Estimates, from a fitted model

# ML-estimated incompressibility [gigapascals]; ML-estimated enthalpy of formation [eV per atom]; ML-estimated atomic volume [Å³]; ML-estimated room-temperature thermal conductivity [W/(m K)]
K3Fe2As3 26 -0.47 26 3.0
YbOPt2 190 -1.59 14.7 14
Fe0.22Cr1.78O3 220 -2.29 9.7 10
TiF 80 -2.10 12.6 5.9
AgPO2 41 -1.51 14.0 1.3
EuCoSi3 (space group I4mm) 90 -0.58 16.5 15
La0.81Ba0.19MnO3 140 -2.93 12.2 5.1
Ga6As (space group R-3m) 55 -0.09 21 18
YCrPt (space group Fm-3m) 120 -0.66 19.0 3.9
V0.8As0.2O2 (space group Pnma) 90 -2.30 11.8 2.3
La2Co3Ge6O18 120 -2.18 12.5 2.2
YFe 72 -0.05 21 11
MgP2O4 52 -2.43 12.9 4.9
SrMg6 32 -0.04 27 34
Li2N2 47 -0.33 9.3 26
Nb0.9Ta0.1N 310 -1.18 10.5 38
V2InC 170 -0.38 13.3 28
Ni(PS2)2 27 -0.35 19.6 4.3
CaCoAs2O7 78 -1.91 12.5 2.6
K2ZrMo3O12 (space group C2/c) 38 -2.39 15.7 2.2
Zn0.88Fe0.12Se 61 -0.79 23 3.8
TeAs2 46 -0.06 25 1.8
EuCoO3 180 -2.42 10.8 5.9
Al0.04Ga1.96Se3 45 -0.85 25 1.7